Estimates from a network trained on simulations.

| compound | space group | system | method | remark | result |
|---|---|---|---|---|---|
| V2H–ZnO (0001) interface | - | - | ML-DFT-r2SCAN | - | interface energy -2.18 J/m² |
| Ta5Ru6Zn (100) | Cmmm | - | ML-DFT-r2SCAN | - | work function 4.62 eV |
| Fe7Co | R-3m | (01-12) surface | ML-DFT-r2SCAN | - | surface energy 2.65 J/m² |
| MgBe2As2 | P-3m1 | - | ML-DFT-HSE06 | - | electronic permittivity 9.6 |
| Gd4Nb3Ge8Ru3 | P6_3/mmc | - | ML-DFT-r2SCAN | - | predicted band gap 0.00 eV |
| Ca4La7SbAu3 | Immm | - | ML-DFT-r2SCAN | - | energy of formation -0.54 eV per atom |
| CaPbF6 | R-3 | Tl on Pb's site | ML-DD-RSH-CAM | further charges may be stable | transition level above valence band (+1/0) 3.38 eV |
| Ir3RhIn | Cmcm | - | ML-DFT-r2SCAN | - | plasma frequency 3.77 eV |